compound & symmetry & system & functional & remark & result \\
\hline
rhodium silicide/CdZnTe$_2$(110) Schottky contact & - & - & ML-r2SCAN & - & specific interfacial energy 1.28 J/m^2 \\
interface of La$_{0.5}$Bi$_{0.5}$Ga$_{0.5}$Sc$_{0.5}$O$_3$ with SrZr$_{0.25}$Sn$_{0.75}$O$_3$, (001) orientation, at the in-plane lattice constant of SrTiO$_3$ & - & - & an ML model of a dielectric-dependent hybrid+SOC & this method failed a lab check & conduction-band edge of SrZr$_{0.25}$Sn$_{0.75}$O$_3$ above that of La$_{0.5}$Bi$_{0.5}$Ga$_{0.5}$Sc$_{0.5}$O$_3$ 0.40 eV \\
amorphous hafnium oxide/crystalline Ru$_3$Pd interface & - & - & ML-r2SCAN & a learned potential made the glass & unrelaxed W$_{sep}$ 1.43 J/m^2 \\
LaNdSnSb & P2$_1$/m, monoclinic & - & ML-r2SCAN & - & formation energy per atom -1.18 eV per atom \\
Fm-3m titanium carbide (100)/Pnnm ruthenium diantimonide (110) stack & - & - & ML-r2SCAN+rVV10 with HSE06 band edges & this method failed a lab check & electron Schottky barrier -0.17 eV \\
Ba2Rh5Sn4 & Fmmm & - & ML-r2SCAN & - & estimated energy band gap 0.00 eV \\
LaGa2 & Cmmm & (110) surface & ML-r2SCAN & - & vacuum work function 3.40 eV \\
a-Te$_{0.51}$Al$_{0.37}$La$_{0.12}$O$_{1.755}$ & - & - & ML-r2SCAN+rVV10 & a learned potential made the glass & formation energy E$_f$ -2.12 eV per atom \\
CaCuGa & P6$_3$/mmc, hexagonal & (10-13) surface plane & ML-r2SCAN & - & vacuum work function 3.13 eV \\
Mg$_2$FeNbO$_6$ & R3, rhombohedral & - & ML-r2SCAN & - & ion-clamped dielectric constant (r²SCAN) 4.82 \\
NaAgF$_4$ & I4/mcm, tetragonal & (112) surface plane, from the bulk band edges & ML-HSE06 & - & ionization energy 10.46 eV \\
Ta2Co on 3C-SiC(110) & - & - & ML-r2SCAN with HSE06 band edges & this method failed a lab check & electron Schottky barrier 0.49 eV \\
Nb3Ni2 & P4/mbm & - & ML-r2SCAN & - & G 78 GPa \\
Fr3MnH7 & Fmm2 & - & ML-r2SCAN & - & estimated energy band gap 2.46 eV \\
Sr$_2$Ge(OH)$_8$ & P2$_1$/c, monoclinic & - & ML-r2SCAN+rVV10 & - & G 27.1 GPa \\
AgCuAl$_2$S$_4$ & Cc, monoclinic & - & ML-HSE06 & - & ε$_∞$ 5.17 \\
Ca2La2Si6B4O23 & P63/m & (20-21) surface, from the bulk band edges & ML-r2SCAN+U & - & ionization energy 7.46 eV \\
a-Mg$_{0.67}$Ta$_{0.33}$O$_{1.495}$ & - & - & ML-r2SCAN with HSE06's shift & a learned potential made the glass; this method failed a lab check & estimated E$_{Tauc}$ 5.04 eV \\
Cmc2$_1$ molybdenum diphosphide (010)/P6$_3$mc aluminum nitride (0001)A stack & - & - & ML-r2SCAN+rVV10 with HSE06 band edges & this method failed a lab check & electron Schottky barrier 2.04 eV \\
Mg$_2$SnSeI$_4$ & Cmcm, orthorhombic & - & ML-r2SCAN and HSE06 & - & static dielectric constant κ 21.9 \\
La4Zn3Bi8 & I-42m & (101) surface & ML-RPBE & - & DFT-RPBE adsorption energy E$_{ads}$ of O -0.90 eV \\
MnCo$_2$As & Cmcm, orthorhombic & (132) surface plane & ML-r2SCAN & - & γ$_{surf}$ 1.24 J/m^2 \\
a-SiO$_2$/a-HfO$_2$ interface with Sn–La oxide interlayer (cation ratio 75:25) & - & - & ML-r2SCAN & a learned potential made the glass; this method failed a lab check; the HfO2 is largely crystalline & ΔV$_{th}$ -0.196 V \\
C$_7$H$_{15}$N$_3$O$_6$ & P1, triclinic & - & ML-r2SCAN+rVV10 & - & CBM effective mass 8.5 mₑ \\